Estimated by a model fitted to DFT

[surrogate r2SCAN+rVV10] film of AlTaO4 (010) [Pbcn] on KCl (110) [Fm-3m]: ideal work of separation = 0.52 J m-2
[surrogate r2SCAN+rVV10] Fm-3m TiC(100) on P4/nmm TaMoN(001): ideal work of separation = 4.38 J m-2
[surrogate r2SCAN+rVV10] film of Ni3B (010) [Pnma] on SrMg (100) [Pm-3m]: ideal work of separation = 3.28 J m-2
[surrogate r2SCAN+rVV10] film of Bi12SiO20 (100) [I23] on Rb2PtCl6 (100) [Fm-3m]: ideal work of separation = 0.32 J m-2
[surrogate r2SCAN+rVV10] Fd-3m Bi2Ir2O7(111) on C2/m TaSb2(10-1): ideal work of separation = 1.44 J m-2
[surrogate r2SCAN+rVV10] film of Mo3Al2C (110) [P4132] on TaSe3 (001) [P21/m]: ideal work of separation = 1.89 J m-2
[surrogate r2SCAN+rVV10] La(111) on MgWO4(010) (wolframite structure) (remark: this method failed a lab check: a work of adhesion's change between two substrates): ideal work of separation = 1.25 J m-2
[surrogate r2SCAN+rVV10] film of AlF3 (10-14) [R-3c] on VFeSb (110) [F-43m]: ideal work of separation = 0.58 J m-2